Neural-network predictions for known or invented materials (not first-principles results).

With ML-HSE06, we obtain for Zn4GeS6 (space group R-3m) an estimated band gap of 0.65 eV.
Calculations on NaPF6 (sodium hexafluorophosphate) (space group Cmme) with ML-HSE06 yield an estimated band gap of 9.78 eV.
With ML-HSE06, we obtain for ordered CaTe0.25S0.75 (space group R-3m) an estimated band gap of 1.78 eV.
With ML-HSE06, we obtain for Sr4Sb2BrCl (space group P2/m) an estimated band gap of 1.43 eV.
Calculations on NaTe (space group I4/mcm) with ML-HSE06 yield an estimated band gap of 0.73 eV.
With ML-DD-r2SCANH with spin-orbit coupling, we obtain for ScSbO4 (space group Pnc2) an estimated band gap of 5.42 eV.
With ML-HSE06, we obtain for CdSc6Se8I4 (space group P-1) an estimated band gap of 2.05 eV.
Calculations on C10H12CoNO7P (space group P-1) with ML-HSE06 yield an estimated band gap of 3.47 eV.
With ML-G0W0 with spin-orbit coupling, we obtain for CaCd7Zn8Se8S8 (space group P1) an estimated band gap of 2.43 eV.
With ML-HSE06, we obtain for Bi2MgS4 (space group Fd-3m) an estimated band gap of 2.19 eV.
Calculations on MnGe7O16 (space group Cc) with ML-HSE06 yield an estimated band gap of 3.08 eV.
Calculations on CaSr2In2As4 (space group C2/m) with ML-HSE06 yield an estimated band gap of 0.69 eV.
Calculations on AgAlGeS4 (space group P21) with ML-HSE06 yield an estimated band gap of 3.27 eV.
Calculations on Mn3VSe6 (space group P21/m) with ML-HSE06 yield an estimated band gap of 0.00 eV.
Calculations on InSiO2 (space group Pbca) with ML-HSE06 yield an estimated band gap of 0.57 eV.
With ML-HSE06, we obtain for Sr3UTa2N6 (space group C2/m) an estimated band gap of 0.00 eV.
With ML-HSE06, we obtain for Cs3NaFeH6 (space group R-3c) an estimated band gap of 3.13 eV.
Calculations on LaCrO4(OH) (space group P21/c) with ML-HSE06 yield an estimated band gap of 4.06 eV.
With ML-HSE06, we obtain for Rb4BrClF2 (space group Imma) an estimated band gap of 5.89 eV.
Calculations on LaPoCl (space group Pbcm) with ML-HSE06 yield an estimated band gap of 1.45 eV.
Calculations on NaLiCdSe2 (space group C2/m) with ML-HSE06 yield an estimated band gap of 2.24 eV.
Calculations on TlAsO2 (space group P21/c) with ML-HSE06 yield an estimated band gap of 3.50 eV.
Calculations on Be2Ge2As3P (space group C2) with ML-QSGW yield an estimated band gap of 1.66 eV.
Calculations on La2Bi2Sc3O10 (space group Cmce) with ML-HSE06 yield an estimated band gap of 0.00 eV.